{"compound": "monoclinic Sr3In(CN2)2F5", "space_group": "Cm", "system": "Sr_i migration, ion charge: 2, path: the easiest", "method": "ML-HSE06 on a learned potential's paths", "migration energy [eV]": 0.84}
{"compound": "orthorhombic strontium metaniobate", "space_group": "Pbam", "system": "Sr_i migration, ion charge: 2, path: the easiest", "method": "ML-r²SCAN on a learned potential's paths", "migration energy [eV]": 3.00}